Estimates, from a fitted model

compound | ML-estimated C12 [GPa]
IrNi3 | 200
Ta0.9W0.1 | 160
TmZn0.4Mg0.6 | 44
Cu0.58In0.12Ge0.003Sn0.297 | 70
Ti0.62V0.38 | 100